ML-r2SCAN gives Pd₂ZnMn₃ (P3̄m1) a Young's modulus of 113 GPa.